All results below come from a machine-learned surrogate that estimates what the named method would give; none is a calculation or measurement. Some random noise has been added.

Applied to the SeAl2V cluster in silicon-I (remark: all defects neutral), ML-predicted DFT-HSE06 gives the cumulative binding energy as 5.1 eV.
Based on ML-predicted DFT-HSE06, the interstitial-to-cluster binding energy for a single oxygen interstitial held at the S4V complex in α-Ge (remark: all defects neutral) is estimated at 1.3 eV.
For the defect in diamond cubic silicon (Fd-3m) made by adding a single hafnium interstitial to a vacant site bordered by three Zn in substitutional positions (remark: all defects neutral), the ML-predicted DFT-HSE06 stepwise interstitial binding energy is 2.3 eV.
Applied to sodium at an interstitial site trapped by a vacancy decorated with two As on adjacent substitutional sites in diamond cubic Si (Fd-3m) (remark: all defects neutral), ML-predicted DFT-HSE06 gives the interstitial trapping energy as 2.3 eV.
The association energy (energy cost of separating the pair) for neutral pair from neutral constituents obtained with ML-predicted DFT-HSE06 for a pair made of a substitutional niobium impurity at the germanium site and a hafnium interstitial in zinc-blende SiGe (an ordered alloy) is about 1.57 eV.
Note on the Zn_i defect bound to the B4V complex in diamond cubic silicon: incremental binding energy (separate cluster and interstitial minus the combined complex, all neutral) with ML-predicted DFT-HSE06 is about 4.0 eV.
Result for a single molybdenum interstitial added to a vacant site bordered by four Be in substitutional positions in diamond cubic elemental silicon, ML-predicted DFT-HSE06 level, attachment energy (one extra neutral interstitial joining a neutral cluster, positive if bound): 2.5 eV.
The entry for interstitial boron added to a cluster of three Ga substituted next to a vacancy in Si-I records the ML-predicted DFT-HSE06 capture energy (drop in energy on adding one neutral interstitial to the neutral cluster) as about 4.8 eV.
The entry for the complex formed when the scandium interstitial joins the dopant-decorated vacancy C2V in Si (remark: all defects neutral) records the ML-predicted DFT-HSE06 interstitial trapping energy as about 5.1 eV.
The total association energy (energy released when the vacancy and all dopants come together, all species neutral) that ML-predicted DFT-HSE06 assigns to a single SeC2V defect in diamond-cubic germanium is 3.0 eV.
For reference, the ML-predicted DFT-HSE06 binding energy (positive if they attract) (between neutral defects) for interstitial Pd next to interstitial Sc in zinc-blende SiGe (F-43m, an ordered alloy) is about 1.3 eV.
With exchange and correlation described by ML-predicted DFT-HSE06, the total binding energy (energy released on assembling the neutral cluster from isolated neutral defects) for the TeSi3V complex in diamond-cubic Ge (Fd-3m) is about 3.17 eV.
ML-predicted DFT-HSE06 association energy for neutral defects (positive if bound) for a Sn-on-Ge substitution paired with interstitial Ta in zinc-blende SiGe (ordered alloy structure): about 0.4 eV.
For the E$_{bind}$ (neutral pair from neutral constituents, positive = bound) for the (F$_{Si}$ + Ni$_{i}$) complex in diamond cubic Si (Fd-3m), the ML-predicted DFT-HSE06 value is about 2.5 eV.
We consider Sb on Ge's site next to interstitial H in diamond-cubic Ge (Fd-3m), for which the ML-predicted DFT-HSE06 binding energy (neutral defects, positive if bound) is 0.5 eV.
For the (O$_\text{Ge}$–Au$_\text{i}$) defect complex in zinc blende Si$_{0.5}$Ge$_{0.5}$ (modeled as an ordered alloy), the binding energy of the complex (neutral pair from neutral constituents, positive = bound) expected from ML-predicted DFT-HSE06 is 2.6 eV.
Here the association energy for neutral pair from neutral constituents (positive if bound) for a sulfur–hydrogen defect pair (Sᵢ–Hᵢ) in α-germanium is given by ML-predicted DFT-HSE06 as about 0.6 eV.
For a single iron interstitial trapped by the AsV cluster in Si, the interstitial binding energy (relative to the existing neutral cluster and a distant neutral interstitial, positive if bound) expected from ML-predicted DFT-HSE06 is about 3.2 eV.
